Estimates, from a fitted model

# ML-estimated hardness [gigapascals]; ML-estimated Debye temperature [K]; ML-estimated highest phonon frequency [cm^-1]; ML-estimated Young modulus [gigapascals]; ML-estimated bulk modulus [GPa]
Ta2GePdRh3: 8.6 280 292 234 246
RbLa9Ga6: 2.47 180 178 51 39.5
Ta2Ir: 9.1 280 242 282 278
Fe0.99Ni0.01: 2.32 460 300 203 159
TiB12: 32.8 1100 1068 460 229
Zr2.37Ni2Si0.63: 10.3 350 335 171 144
GdO: 7.3 370 293 203 150
IrC: 16.7 360 750 333 311